Calculated results with some random noise added

{"compound": "InP", "space_group": "F-43m", "system": "Mg in interstitial configuration, q = +2, zinc-blende", "method": "approximate r2SCAN", "migration barrier (in all three dimensions) [eV]": 0.8}
{"compound": "HfO2", "space_group": "Pca21", "system": "interstitially diffusing B carrying total charge +3, polar orthorhombic", "method": "approximate r2SCAN", "migration energy (along [0 0 1]) [eV]": 0.91}
{"compound": "rutile GeO2", "system": "substitutional W on the Ge sublattice diffusing with a Ge vacancy, q = -2", "method": "approximate r2SCAN", "migration barrier (along [0 0 1]) [eV]": 4.7}